Machine-learning estimates for real and hypothetical materials (not calculations)

HfS2 monolayer/Ta(110) was studied in ML-r2SCAN+rVV10 with HSE06 band edges (remark: this method failed a lab check), where its n-SBH equals 0.50 eV.
Within ML-r2SCAN, NiTeO (P2_13) (at 300 K) is found to have an isotope-pure lattice thermal conductivity (LTC) of 4.1 W/(m·K).
Within ML-r2SCAN+rVV10, the (010) surface of AlBSe3 (Cc) is found to have a surface energy per unit area of 0.48 J/m².
Ta5Os4Rh (P4/mbm) was studied in ML-r2SCAN, where its ΔE_f equals -0.36 eV atom⁻¹.
Within ML-r2SCAN+rVV10 with HSE06 band edges, Mo2B(211) (I4/mcm) on Mg2SiO4(100) (Pnma) (remark: this method failed a lab check) is found to have an n-SBH of 2.87 eV.
Within ML-r2SCAN+rVV10, HgCaTeSe (R3m) is found to have an isotopically pure average lattice thermal conductivity at 300 K (r2SCAN, BTE) of 0.78 W/(m·K).
Within ML-r2SCAN+rVV10, MoS2(0001) (P6_3/mmc) deposited on Ca2ZrO4(001) (I4/mmm) (remark: this method failed a lab check) is found to have a work of separation per unit area of 0.43 J/m².
Sr7Sb3N2 (I4/mmm) was studied in ML-r2SCAN+rVV10, where its plasma energy ħω_p equals 1.63 eV.